Estimated by a model fitted to DFT

- monoclinic HfO2, Br_O substitutional defect in the first coordination shell of W substituting for Hf: ML-estimated HSE06 (remark: shallow levels aren't counted) E(-2/-3) − E_VBM 5.54 eV